Output of a DFT surrogate for possibly hypothetical materials (not simulated directly)

Calculations on Mg2Si5N8 (P21) with ML-r2SCAN yield an ε(0) of 9.0.
With ML-r2SCAN+U, with HSE06's ε∞, we obtain for Sc2NbVO8 (P2_1/c, no. 14) an ε(0) of 40.7.
Calculations on Ni(O3)2 (Fddd, no. 70) with ML-r2SCAN yield an ε(0) of 6.37.
Calculations on manganese dioxide (MnO2) (I4_1/amd, no. 141) with ML-r2SCAN yield an ε(0) of 17.7.